At the ML-r2SCAN level, a double perovskite Sr₂ScSbO₆(001) slab (space group #14) (from the bulk band edges) shows an ionization energy of 5.10 eV.

According to ML-HSE06, a Li₂CaTiO₄(010) slab (space group #62) (from the bulk band edges) has an ionization energy of 6.93 eV.

At the ML-HSE06 level, an YWN₃(111̄) slab (space group #15) (from the bulk band edges) shows an ionization energy of 5.36 eV.

According to ML-HSE06, a LiReO₄(032) slab (space group #2) (from the bulk band edges) has an ionization energy of 9.19 eV.